Properties predicted by machine learning (not first-principles results).

[ML-HSE06] tetragonal PtS, point defect As(S) (remark: further charges may be stable): transition level above valence band (0/-1) = 0.20 eV
[ML-r²SCAN+rVV10 with HSE06 band edges] ZnSe in R3m, No. 160, point defect Br(Se) (remark: further charges may be stable): transition level above valence band (0/-1) = 2.64 eV
[ML-HSE06] Sr4Ca2Si3O12 in Pnma, Al on Si's site (remark: further charges may be stable): transition level above valence band (0/-1) = 1.08 eV
[ML-r²SCAN+rVV10 with HSE06 band edges] MgGa2S4 in P-42m, Mg on Ga's site (remark: further charges may be stable): transition level above valence band (0/-1) = 0.79 eV
[ML-r²SCAN+rVV10 with HSE06 band edges] ordered AuIn0.5Al0.5Te2 in P42/nmc, No. 137, point defect Hf(Al) (remark: further charges may be stable): transition level above valence band (0/-1) = 1.06 eV
[ML-r²SCAN with HSE06 band edges] Cd3O2S in Cc, No. 9, point defect v(O) (remark: further charges may be stable): transition level above valence band (0/-1) = 1.56 eV
[ML-r²SCAN with HSE06 band edges] ordered In0.25Ga0.75N in P3m1, No. 156, point defect Ni(Ga) (remark: further charges may be stable): transition level above valence band (0/-1) = 1.37 eV
[ML-r²SCAN+rVV10 with HSE06 band edges] ordered Mg0.75Hg0.25Te in P-43m, No. 215, point defect Cu(Mg) (remark: further charges may be stable): transition level above valence band (0/-1) = 0.72 eV
[ML-HSE06] K2GeSe3 in P-1, No. 2, point defect As(Se) (remark: further charges may be stable): transition level above valence band (0/-1) = 1.40 eV
[ML-r²SCAN+rVV10 with HSE06 band edges] Cu2HgSiTe2Se2 in C2, No. 5, point defect N(Se) (remark: further charges may be stable): transition level above valence band (0/-1) = 0.02 eV
[ML-r²SCAN with HSE06 band edges] Ca2MgO3 in P-3m1, No. 164, point defect N(O) (remark: further charges may be stable): transition level above valence band (0/-1) = 2.51 eV
[ML-r²SCAN with HSE06 band edges] SrMg3SiN4 in I41/a, Co on Mg's site (remark: further charges may be stable): transition level above valence band (0/-1) = 2.80 eV
[ML-HSE06] Sr3W2O9 in C2/c, No. 15, point defect H(i) (remark: further charges may be stable): transition level above valence band (0/-1) = 4.14 eV
[ML-r²SCAN+rVV10 with HSE06 band edges] FrAl2SbTe2 in P-4m2, No. 115, point defect N(Te) (remark: further charges may be stable): transition level above valence band (0/-1) = 0.27 eV
[ML-r²SCAN with HSE06 band edges] orthorhombic BaSi2O5, point defect Pt(Si) (remark: further charges may be stable): transition level above valence band (0/-1) = 3.68 eV
[ML-r²SCAN with HSE06 band edges] Ba2Ca(BO3)2 in C2/m, No. 12, point defect Be(B) (remark: further charges may be stable): transition level above valence band (0/-1) = 1.46 eV
[ML-HSE06] Ba2AgSb in Fm-3m, Eu on Sb's site (remark: further charges may be stable): transition level above valence band (0/-1) = 0.19 eV
[ML-r²SCAN+rVV10 with HSE06 band edges] AlICl6 in P21, Mn on Al's site (remark: further charges may be stable): transition level above valence band (0/-1) = 1.89 eV
[ML-HSE06] SiC in P-6m2, C vacancy (remark: further charges may be stable): transition level above valence band (0/-1) = 2.53 eV
[ML-r²SCAN+rVV10 with HSE06 band edges] GeSe3 in Pmn21, No. 31, point defect Al(Ge) (remark: further charges may be stable): transition level above valence band (0/-1) = 0.57 eV
[ML-HSE06] Ca2Al4Si5O18 in Cccm, As on Si's site (remark: further charges may be stable): transition level above valence band (0/-1) = 4.30 eV
[ML-r²SCAN+rVV10 with HSE06 band edges] CdGaSbSe in R3m, No. 160, point defect v(Se) (remark: further charges may be stable): transition level above valence band (0/-1) = 0.95 eV
[ML-HSE06] ordered AgGaTe1.5Se0.5 in C2, No. 5, point defect Fe(Ga) (remark: further charges may be stable): transition level above valence band (0/-1) = 0.30 eV
[ML-HSE06] TlMgF3 in Fd-3m, F vacancy (remark: further charges may be stable): transition level above valence band (0/-1) = 4.59 eV
[ML-r²SCAN with HSE06 band edges] CaCuP in P63/mmc, No. 194, point defect Sr(Ca) (remark: further charges may be stable): transition level above valence band (0/-1) = 0.69 eV
[ML-DD-RSH-CAM] TaOCl2 in C2/m, C on O's site (remark: further charges may be stable): transition level above valence band (0/-1) = 2.00 eV
[ML-HSE06] Ca2NF in Fd-3m, No. 227, point defect C(N) (remark: further charges may be stable): transition level above valence band (0/-1) = 2.06 eV
[ML-r²SCAN+rVV10 with HSE06 band edges] SnS2 in P-3m1, No. 164, point defect Al(Sn) (remark: further charges may be stable): transition level above valence band (0/-1) = 0.68 eV
[ML-r²SCAN with HSE06 band edges] Ag3Sn2Si3P6 in I-43m, O on P's site (remark: further charges may be stable): transition level above valence band (0/-1) = 0.13 eV
[ML-HSE06] RuGa2 in Fddd, No. 70, point defect v(Ga) (remark: further charges may be stable): transition level above valence band (0/-1) = 0.00 eV
[ML-r²SCAN with HSE06 band edges] BaZnP2O7 in P-1, No. 2, point defect Li(Zn) (remark: further charges may be stable): transition level above valence band (0/-1) = 1.63 eV
[ML-HSE06] Mg2SnSiP4 in I-4, Al on Sn's site (remark: further charges may be stable): transition level above valence band (0/-1) = 0.17 eV